Approximate values: calculated results with some random noise added.

We report the approximate DFT-HSE06 metastable donor ionization energy (+1/0) for a germanium substitutional on yttrium neighboring a fluorine substitutional on oxygen (Ge_Y–F_O) in cubic Y2O3 (Ia-3) as about 3.14 eV.
Going by approximate DFT-HSE06, the metastable charge-state transition level (−1/−2) under the CBM for C on Si's site next to P on Si's site in β-Si3N4 (P63/m) should be 1.27 eV.
In this work, the metastable charge-state transition level (−1/−2) under the CBM for a lithium substitutional on gallium neighboring a cadmium substitutional on gallium (Li_Ga–Cd_Ga) in wurtzite GaN at the approximate DFT-HSE06 level is about 2.19 eV.
For a system consisting of a missing cadmium atom neighboring an arsenic substitutional on tellurium (v_Cd–As_Te) in zinc blende CdTe (remark: the host may rearrange around As_Te–v_Cd(0); As_Te–v_Cd can rearrange into a lower defect), the approximate DFT-HSE06 metastable donor ionization energy (+1/0) is about 1.58 eV.
For the metastable charge-state transition level (−1/−2) under the CBM for a fluorine substitutional on oxygen neighboring a fluorine substitutional on oxygen (F_O–F_O) in HfZrO4 (Pc, atomically ordered alloy), the approximate DFT-HSE06 value is 0.9 eV.
Approximate DFT-HSE06 | a carbon substitutional on arsenic neighboring a carbon substitutional on arsenic (C_As–C_As) in c-BAs | metastable charge-state transition level (0/−1) under the CBM | 1.81 eV
Approximate DFT-HSE06 predicts the metastable charge-state transition level (−1/−2) under the CBM for a silicon substitutional on yttrium neighboring a calcium substitutional on yttrium (Si_Y–Ca_Y) in bixbyite Y2O3 to be 1.1 eV.
Approximate DFT-HSE06 puts the metastable charge-state transition level (+3/+2) under the CBM for a missing nitrogen atom neighboring a hafnium substitutional on silicon (v_N–Hf_Si) in β-Si3N4 (P6_3/m) at about 5.59 eV.
The approximate DFT-HSE06 number for the metastable charge-state transition level (−1/−2) under the CBM of N on O's site next to interstitial H in α-Al2O3 (R-3c) is 3.1 eV.
Approximate DFT-HSE06 predicts the metastable charge-state transition level (+3/+2) under the CBM for a missing oxygen atom neighboring a fluorine substitutional on oxygen (v_O–F_O) in romarchite (SnO) to be 0.38 eV.
What does approximate DFT-HSE06 give for the metastable charge-state transition level (+6/+5) under the CBM of a zirconium substitutional on hafnium neighboring a carbon substitutional on oxygen (Zr_Hf–C_O) in baddeleyite-type HfO2 (remark: C_O–Zr_Hf(+6) has rearranged away from the named sites; C_O–Zr_Hf(+6) may not be converged)? 3.4 eV.
Approximate DFT-HSE06 metastable charge-state transition level (−3/−4) under the CBM for a missing titanium atom (v_Ti) in tetragonal SrTiO3 (I4/mcm) (remark: sensitive to the host's soft mode; the perfect host can distort, which the reference lacks; v_Ti can rearrange into a lower defect): 2.4 eV.
Modelling a germanium substitutional on aluminum neighboring a gallium substitutional on aluminum (Ge_Al–Ga_Al) in w-AlN with approximate DFT-HSE06, one finds that the metastable donor ionization energy (+1/0) is about -0.03 eV.
For a magnesium substitutional on aluminum neighboring a fluorine substitutional on oxygen (Mg_Al–F_O) in alpha-Al2O3, the approximate DFT-HSE06 metastable charge-state transition level (−1/−2) under the CBM is 0.13 eV.
With the approximate DFT-HSE06 functional, the metastable charge-state transition level (+4/+3) under the CBM for Lu on Hf's site next to S on O's site in monoclinic HfO2 (P21/c) (remark: a level of Lu_Hf–S_O may be missing) works out to about 5.3 eV.
Note that the approximate DFT-HSE06 metastable charge-state transition level (−1/−2) under the CBM for an oxygen self-interstitial neighboring an oxygen self-interstitial (O_i–O_i) in monoclinic HfO2 is 3.67 eV.
Entry for a silicon substitutional on hafnium neighboring a nitrogen substitutional on oxygen (Si_Hf–N_O) in m-HfO2: approximate DFT-HSE06 metastable charge-state transition level (+2/+1) under the CBM = 3.52 eV.
Note on an oxygen divacancy (v_O–v_O) in InGaZnO4 (P2/m, atomically ordered alloy): metastable charge-state transition level (+3/+2) under the CBM with approximate DFT-HSE06 is 2.27 eV.
